Approximate values from a learned model for real and hypothetical materials

We ran ML-HSE on amorphous Ga72Te27Se1 (remark: a learned potential made the glass) and found that its predicted energy gap excluding band tails is 1.71 eV.
We ran ML-r²SCAN on a (010) slab of Mn5Pd in No. 65 and found that its surface energy is 1.69 J m-2.
We ran ML-r²SCAN on MgAlAsS in No. 160 (temperature: 300) and found that its isotropic average of the lattice thermal conductivity tensor at 300 K without isotopic disorder (phonon Boltzmann equation, r2SCAN meta-GGA) is 35 W/m·K.
When a two-layer KBr(H2O)2 slab is calculated with ML-r2SCAN+rVV10 (remark: this method failed a lab check), the reversible work of separation per unit interface area is 0.414 J m-2.
We ran ML-r²SCAN on YBiAlTe3 in No. 164 (temperature: 300) and found that its isotropic average of the lattice thermal conductivity tensor at 300 K without isotopic disorder (phonon Boltzmann equation, r2SCAN meta-GGA) is 3.5 W/m·K.
When a (110) slab of ScCu4Ga in No. 216 is calculated with ML-r²SCAN, the WF is 4.27 eV.
We ran ML-r²SCAN on La4TeTa in No. 62 and found that its plasma frequency is 1.77 eV.
We ran ML-r²SCAN on KRhZnH6 in No. 149 and found that its isotropic average of the lattice thermal conductivity tensor at 300 K without isotopic disorder (phonon Boltzmann equation, r2SCAN meta-GGA) is 3.8 W/m·K.